Estimates, from a fitted model

For each compound: ML-estimated elastic constant C11 [GPa]; ML-estimated compression modulus [GPa]
Re0.61Fe0.39 | 455 307
Eu0.7Tb0.3O0.96 | 206 113
S7Tb2Ti2 | 134 88
AlAs0.85P0.15O4 | 62 35.1
SnCu2 | 147 103
Mg1.9Cd0.1Ge | 111 53
GdN2 | 265 151
Ba2Cr0.64Ru0.36Ag1.86Se2O2 | 116 64